Rough figures, taken from calculations and perturbed at random.

Property: shift of the electron barrier; system: P for Si in plane 1 (site 1, with 2 Pt and 2 Si as neighbours) at a contact of amorphous Pt0.50Si0.50 on Si, sample 2; approximate r2SCAN (VASP, relaxed, k points: 4, spin orbit: False) value: about -0.01 eV.
We report the approximate r2SCAN with hybrid band edges electron barrier for the 4H-SiC/amorphous Ge0.2Si0.8O2 interface (remark: a learned potential made the glass; this method failed a lab check: barrier for electrons) as about 2.2 eV.
With approximate r2SCAN, the migration barrier (in all three dimensions) for migration of the Sn interstitial in calcium fluoride (CaF2) (Fm-3m, fluorite-type, charge state +2) (remark: r2SCAN's barrier changed by -0.37 eV from the smaller supercell to the larger, so it may not be converged in the cell's size) is about 2.32 eV.
Q: What is the approximate r2SCAN (VASP, relaxed) segregation energy from the bulk for the aluminum impurity occupying silicon site 10, surrounded by 5 Pt, in an amorphous Pt0.50Si0.50 contact layer on silicon (sample 3)? A: -1.86 eV.
Estimated migration barrier (in all three dimensions) for migration of the Co interstitial in boron nitride (BN) (F-43m, zinc-blende, charge state +1, unpaired electrons: 2) (approximate HSE06): about 1.73 eV.
For F migration by the interstitial mechanism in TiSi2 (Fddd, C54), the migration barrier (along [3 0 -1]) at the approximate r2SCAN level of theory is about 0.08 eV.
Approximate r2SCAN predicts the shift of the band offsets (In0.5Al0.5As less InP) for gallium sitting on aluminum or indium sites where the In0.5Al0.5As layer meets the underlying InP(001) (0.72×10¹⁴ cm⁻²) to be about -0.01 eV.
The approximate r2SCAN+rVV10 with HSE06 band edges functional places the electron barrier from the lower sheet into the upper for Mo0.5W0.5S2 on WTeS at 0.6 eV.
At the approximate r2SCAN level, the conduction band offset (Ge less Si) for the Ge/Si(111) heterojunction is 0.27 eV.
